These calculated values have been blurred a little, so none is exact

According to approximate HSE06, the Zr_Hf-O_i complex in monoclinic HfO2 in P21/c has a transition level below conduction band (0/-2) of 3.41 eV.
According to approximate HSE06, a Si atom occupying a Ga site beside S at an As site in CuAu-I ordered InGaAs2 in P-4m2 (an ordered alloy) has a binding energy (positive if they attract) (S_As(+1) + Si_Ga(+1) → S_As–Si_Ga(+2)) of -0.74 eV.
At the approximate HSE06 level, Cl in interstitial configuration carrying total charge -1 in GaN (wurtzite) shows a migration barrier (within the (0 0 1) plane) of 1.12 eV.
According to approximate HSE06, an extra H atom between lattice sites immediately neighbouring the La_Al substitutional defect in α-Al2O3 in R-3c (remark: the host may rearrange around La_Al–H_i(+3)) has a binding energy (attraction positive) for La_Al(+2) + H_i(+1) → La_Al–H_i(+3) of -0.24 eV.
According to approximate HSE06, the Si_N substitutional defect with substitutional P on the Si site as its nearest neighbour in β-Si3N4 (remark: P_Si–Si_N(0) can rearrange into a lower defect; P_Si–Si_N can rearrange into a lower defect) has a pair binding energy (P_Si(+1) + Si_N(-1) → P_Si–Si_N(0)) of 3.01 eV.
At the approximate HSE06 level, Sc on Si's site next to a vacancy of Si in 4H-SiC (remark: Sc_Si–v_Si(0) can rearrange into a lower defect; the host may rearrange around Sc_Si–v_Si(0); Sc_Si–v_Si(-1) can rearrange into a lower defect; Sc_Si–v_Si can rearrange into a lower defect) shows a position of the 0/-1 level above the VBM of 1.59 eV.
According to approximate HSE06, the Hf_In-Sn_In pair in InGaZnO4 in P2/m (an ordered alloy) has a binding energy with the Fermi level at the valence band's top of -0.21 eV.
At the approximate HSE06 level, one Be atom in place of a host Al atom and a single Be atom replacing Al side by side in w-AlN (remark: the host may rearrange around Be_Al–Be_Al(+1)) shows an energy released by the reaction Be_Al(0) + Be_Al(0) + h⁺ → Be_Al–Be_Al(+1) of 1.37 eV.